Estimated by a model fitted to DFT

Q: What does ML-predicted r2SCAN+rVV10 give for hexagonal BeO(11$\bar{2}$0) with a monoclinic MoO$_{2}$(010) overlayer (remark: this method failed a lab check: work of separation)?
A: The work per unit area to separate the interface into two free surfaces is 0.41 J/m².

Q: What does ML-predicted r2SCAN+rVV10 give for orthorhombic AlInN$_{2}$(010) [wurtzite (10-10)] with a rhombohedral RhF$_{3}$(01$\bar{1}$2) overlayer?
A: The work per unit area to separate the interface into two free surfaces is 1.73 J/m².

Q: What does ML-predicted r2SCAN+rVV10 give for rhombohedral Al$_{4}$C$_{3}$(0001) with a trigonal PtSe$_{2}$(0001) overlayer (remark: this method failed a lab check: work of separation)?
A: The work per unit area to separate the interface into two free surfaces is 0.44 J/m².

Q: What does ML-predicted r2SCAN+rVV10 give for cubic ZrIr$_{3}$(100) with a cubic Co$_{2}$MnGa(100) overlayer?
A: The work per unit area to separate the interface into two free surfaces is 6.6 J/m².